Values estimated by a neural network for known or invented materials:

- PdRu2Ga3 in P4/mmm, (103) face: ML-DFT (r2SCAN) work function 4.8 eV